Within an ML model of the study of adsorption in HSE06 (starting from r2SCAN's structures), a (201)-oriented surface of monoclinic Dy10Se11S3 [#10] is found to have a ΔE_H* (HSE06) of 0.1 eV. A (010)-oriented surface of orthorhombic Y2Ir4Pd3 [#64] was studied in ML-BEEF-vdW, on RPBE's structures, where its BEEF-vdW oxygen adsorption energy E_ads equals -0.7 eV. A (110)-oriented surface of cubic Cu3Ru4N12 [#204] was studied in ML-RPBE, where its RPBE-calculated chlorine adsorption energy ΔE_Cl* equals -0.6 eV. The (10-14) surface of LaSi14Ag5Pd7 [R-3m] was studied in an ML model of the study of adsorption in HSE06 (starting from r2SCAN's structures), where its ΔE_H* (HSE06) equals -0.6 eV. A (130)-oriented surface of orthorhombic ThOs2SiC [#63] was studied in ML-RPBE, where its OH adsorption energy (RPBE) equals -1.2 eV. A (110)-oriented surface of triclinic Sr2TaIn3N2O6 [#2] was studied in an ML model of the study of adsorption in HSE06 (starting from r2SCAN's structures), where its ΔE_Cl* (HSE06) equals -0.6 eV. The (013) surface of Si2BAs [I212121] was studied in an ML model of the study of adsorption in HSE06 (starting from r2SCAN+rVV10's structures), where its ΔE_O* (HSE06) equals -1.0 eV. A (001)-oriented surface of tetragonal SrCaGa2N2 [#99] was studied in an ML model of the study of adsorption in HSE06 (starting from r2SCAN's structures), where its ΔE_O* (HSE06) equals 0.1 eV. A (100)-oriented surface of monoclinic LaScO2(O2) [#8] was studied in an ML model of the study of adsorption in HSE06+D4 (starting from r2SCAN's structures), where its E_ads of OH (HSE06+D4) equals 1.2 eV. The (102) surface of BaLaCo4P4 [P4/mmm] was studied in ML-RPBE, where its RPBE-calculated oxygen adsorption energy ΔE_O* equals -0.8 eV. Within an ML model of the study of adsorption in HSE06+D4 (starting from r2SCAN's structures), a (131)-oriented surface of orthorhombic Y2Ge [#63] is found to have an energy of adsorption of oxygen from D4-corrected HSE06 of -3.9 eV. Within an ML model of the study of adsorption in HSE06 (starting from r2SCAN's structures), a (01-12)-oriented surface of rhombohedral Mn2Ti3N5 [#166] is found to have an E_ads of OH (HSE06) of -0.5 eV. A (011)-oriented surface of orthorhombic Y2HfO5 [#63] was studied in ML-RPBE, where its RPBE-calculated hydrogen adsorption energy ΔE_H* equals 1.1 eV. Within ML-RPBE, the (3-2-12) surface of In6Bi [R-3] is found to have a RPBE-calculated hydrogen adsorption energy ΔE_H* of 0.6 eV. Within ML-RPBE, a (110)-oriented surface of tetragonal TcO2 [#136] is found to have an OH adsorption energy (RPBE) of -0.3 eV. Within an ML model of the study of adsorption in HSE06 (starting from r2SCAN's structures), a (112)-oriented surface of tetragonal ZrCu2Ge2 [#139] is found to have an E_ads of COOH (HSE06) of -1.0 eV. Within an ML model of the study of adsorption in HSE06+D4 (starting from r2SCAN+rVV10's structures), the (010) surface of Zr3PdZn3 [Imm2] is found to have an E_ads of CO (HSE06+D4) of -2.9 eV. Within ML-RPBE, a (0001)-oriented surface of rhombohedral Bi2Te3 [#166] is found to have a CO adsorption energy (RPBE) of 0.0 eV. A (11-21)-oriented surface of hexagonal PrMnSn [#189] was studied in ML-RPBE, where its RPBE-calculated nitrogen adsorption energy ΔE_N* equals -1.0 eV. A (010)-oriented surface of orthorhombic RhP [#61] was studied in ML-r²SCAN, where its fluorine adsorption energy calculated with the r²SCAN functional equals -0.6 eV. A (100)-oriented surface of tetragonal ThMnN [#129] was studied in ML-RPBE, where its RPBE-calculated hydrogen adsorption energy ΔE_H* equals -0.6 eV. Within an ML model of the study of adsorption in HSE06+D4 (starting from r2SCAN+rVV10's structures), a (111)-oriented surface of cubic Nb3Fe3B [#227] is found to have an energy of adsorption of oxygen from D4-corrected HSE06 of -2.7 eV. Within ML-RPBE, a (110)-oriented surface of cubic Dy3ScS6 [#206] is found to have a CH3 adsorption energy (RPBE) of 1.3 eV. A (10-12)-oriented surface of trigonal NaNd2RuO6 [#152] was studied in an ML model of the study of adsorption in HSE06 (starting from r2SCAN's structures), where its ΔE_O* (HSE06) equals 2.0 eV.